{"formula": "BiAuS2", "sg": "P3m1", "xc": "ML-DFT (r2SCAN)", "effective mass (holes) [mₑ]": 0.9}
{"formula": "Pm3̄m TbZn (110) on a P3̄m1 SrMg₂N₂ (0001) substrate", "xc": "ML-r2SCAN+rVV10", "remark": "this method failed a lab check", "ideal work of separation [J/m²]": 1.4}
{"formula": "Al₅Sn₃Te₂Rh₁₀", "sg": "Amm2, orthorhombic", "xc": "ML-DFT (r2SCAN)", "estimated band gap [eV]": 0.0}
{"formula": "Fe₅Ti₄", "sg": "I4/mmm, tetragonal", "case": "(2 1 1) surface plane", "xc": "ML-DFT (r2SCAN)", "work function [eV]": 3.8}
{"formula": "Ni₆₇Si₇Zr₂₆ metallic glass", "xc": "ML-DFT (r2SCAN)", "remark": "a learned potential made the glass", "mass density ρ_m [g/cc]": 8.0}
{"formula": "TiNb₃In₃SnO₁₈", "sg": "C2/c, monoclinic", "xc": "ML-r2SCAN+U", "remark": "without LO-TO splitting", "highest-frequency Γ mode without LO–TO splitting [cm^-1]": 963}
{"formula": "Mg₂HgSeS₂", "sg": "Cmc2₁, orthorhombic", "case": "magnesium vacancy", "xc": "ML-hybrid DFT (HSE06)", "remark": "further charges may be stable", "(0/1−) CTL above the VBM [eV]": 1.3}
{"formula": "Bi3Ga5O12", "sg": "Ia-3d", "case": "interstitial H", "xc": "an ML model of the study of a defect (r2SCAN, against HSE06's band edges)", "remark": "further charges may be stable", "defect formation energy E_f (E_F at midgap, most favorable chemical potentials) [eV]": 1.1}